# Machine-learning estimates for known or invented materials

## TiMn3Cu4 (Pmmm)
ML-DFT-r2SCAN results
absorption of a small sphere in water (400 to 700 nm): 16 μm²/μm³

## MoMgCo6 (P4/mmm)
ML-DFT-r2SCAN results
absorption of a small sphere in water (400 to 700 nm): 9 μm²/μm³